Surrogate-model predictions

Crystal & Functional & Remark & Work of separation [J/m²] \\
\hline
Fd-3m MgCu2(111) on P-3m1 CaMg2Bi2(10-11) & ML-predicted r2SCAN+rVV10 & this method failed a lab check: work of separation & 1.4 \\
film of pyrochlore Bi$_{2}$Ru$_{2}$O$_{7}$ (111) on rhombohedral Bi$_{2}$Se$_{3}$ (0001) & ML-predicted r2SCAN+rVV10 & this method failed a lab check: work of separation & 0.6 \\
P-31m Ta2N(10-10) on I-42d CuBS2(101) & ML-predicted r2SCAN+rVV10 & this method failed a lab check: work of separation & 2.8 \\
Pd(001) on V2C(110) (ζ-Fe2N structure) & ML-predicted r2SCAN+rVV10 & this method has passed no lab check, and failed one on pairs that react & 4.6 \\
film of cubic BAs (110) on wolframite-type ZnWO$_{4}$ (111) & ML-predicted r2SCAN+rVV10 & - & 0.6 \\
Pnma NiGe(001) on Pm-3m TiTc(100) & ML-predicted r2SCAN+rVV10 & - & 4.2 \\
film of orthorhombic Te$_{2}$SO$_{7}$ (010) on high-temperature BaGeO$_{3}$ (001) & ML-predicted r2SCAN+rVV10 & - & 0.2 \\
P4132 Nb3Al2C(110) on Cmcm Sr2Ta2O7(010) & ML-predicted r2SCAN+rVV10 & this method failed a lab check: work of separation & 1.3 \\
film of bct In (101) on bcc Cs (111) & ML-predicted r2SCAN+rVV10 & - & 0.6 \\
I4/mmm In(110) on Fm-3m HfN(100) & ML-predicted r2SCAN+rVV10 & - & 1.4 \\
Fm-3m CaF2(110) on P4/nmm BiOBr(001) & ML-predicted r2SCAN+rVV10 & - & 0.2 \\
Pm-3n Nb3Ge(110) on F-43m VFeSb(110) & ML-predicted r2SCAN+rVV10 & this method failed a lab check: work of separation & 3.8 \\
film of FeSi-type PdGa (100) on rhombohedral Al$_{2}$O$_{3}$ (01$\bar{1}$2) & ML-predicted r2SCAN+rVV10 & this method failed a lab check: work of separation & 1.2 \\
film of tetragonal TaAs (103) on SiO$_{2}$ (100) [P4$_{1}$2$_{1}$2] & ML-predicted r2SCAN+rVV10 & this method failed a lab check: work of separation & 1.5 \\
I4/m Ti5Se4(110) on F-43m CdS(110) & ML-predicted r2SCAN+rVV10 & this method failed a lab check: work of separation & 0.6 \\
film of hexagonal LiPd (0001) on orthorhombic TiSi (210) & ML-predicted r2SCAN+rVV10 & - & 3 \\
film of hexagonal Mn$_{5}$Ge$_{3}$ (10$\bar{1}$0) on tetragonal BaZrN$_{2}$ (001) & ML-predicted r2SCAN+rVV10 & this method failed a lab check: work of separation & 0.9 \\
film of cubic ZrIr$_{3}$ (110) on cubic AlP (100) & ML-predicted r2SCAN+rVV10 & this method failed a lab check: work of separation & 4 \\
film of orthorhombic CoB (210) on orthorhombic KO (110) & ML-predicted r2SCAN+rVV10 & this method failed a lab check: work of separation & 1.1 \\
Pm-3m LaSn3(111) on Pm-3m KMnF3(111) & ML-predicted r2SCAN+rVV10 & this method failed a lab check: work of separation & 1.1 \\
Pm-3n Nb3Sn(110) on Cmcm NaAlF4(010) & ML-predicted r2SCAN+rVV10 & this method failed a lab check: work of separation & 0.5 \\
film of face-centered cubic Al (110) on rhombohedral RhF$_{3}$ (10$\bar{1}$4) & ML-predicted r2SCAN+rVV10 & this method failed a lab check: work of separation & 3.8 \\
film of hexagonal Ta$_{4}$AlC$_{3}$ (0001) on cubic NaCl (100) & ML-predicted r2SCAN+rVV10 & this method failed a lab check: work of separation & 0.3 \\
film of pyrite CuS$_{2}$ (100) on tetragonal Pt$_{2}$Si (100) & ML-predicted r2SCAN+rVV10 & - & 1.4 \\